1. Sr0.5Ca0.5SnO3/Sr0.5Ca0.5Hf0.25Sn0.75O3 heterojunction, strained to KSbO3 (001): an ML model of a dielectric-dependent hybrid + SOC (remark: this method failed a lab check) CBO (Sr0.5Ca0.5Hf0.25Sn0.75O3 relative to Sr0.5Ca0.5SnO3) 0.8 eV
2. Zn2Pd5Cu (Pbam): ML-DFT (r2SCAN) estimated VBM–CBM gap 0.0 eV